formula & functional & remark & work of separation (WoS) [J m⁻²] \\
\hline
P-1 CaGe2O5(010) on P6/mmm ZrB2(10-11) & ML-r2SCAN+rVV10 & this method failed a lab check & 1.94 \\
P6/mmm TiB2(10-12) on Fm-3m SrO(100), fit 2 & ML-r2SCAN+rVV10 & this method failed a lab check & 1.65 \\
Im-3m Cs(110) on P63/mmc BN(0001) & ML-r2SCAN+rVV10 & this method failed a lab check & 0.15 \\
Bi2Se3(0001)/Al(111) stack, fit 2 & ML-r2SCAN+rVV10 & this method failed a lab check & 0.56 \\
cubic ZnS(110)/cubic CdSe(110) stack, fit 2 & ML-r2SCAN+rVV10 & this method failed a lab check & 0.34 \\
Immm Na2PtO2(011) on Fm-3m SrTe(100) & ML-r2SCAN+rVV10 & this method failed a lab check & 0.52 \\
SrMg2Sb2(0001)/FeP2(010) stack & ML-r2SCAN+rVV10 & this method failed a lab check & 0.96 \\
Pbca ZnAs(010) on F-43m BAs(110) & ML-r2SCAN+rVV10 & this method failed a lab check & 1.18 \\